Values estimated by a neural network for possibly hypothetical materials (not simulated directly).

We ran ML-r2SCAN meta-GGA on ErMn6PbRh24 (No. 123) (remark: 4f levels left out) and found that its estimated band gap is 0.00 eV.